Estimated by a model fitted to DFT

MnGa (001) (P4/mmm) grown on WC (10-10) (P-6m2) was studied in ML-estimated r2SCAN+rVV10, where its work of separation equals 4.68 J/m^2.